{"compound": "Al4HfO8", "space_group": "F-43m", "system": "(100)-oriented surface", "method": "ML-r²SCAN", "ionization potential [eV]": 6.7}
{"compound": "ordered Mg0.2Zn0.8Se", "space_group": "P3m1", "system": "(11-20)-oriented surface", "method": "ML-r2SCAN+rVV10", "ionization potential [eV]": 6.1}